Machine-learning estimates, not calculations

formula, space group, case, method, remark, (-/0) charge transition level below the CBM [eV]
4H-SiC, P63mc, pair made of vanadium at an interstitial site and a Sc dopant on a Si site, ML-predicted HSE06 hybrid DFT, shallow levels aren't counted, 0.41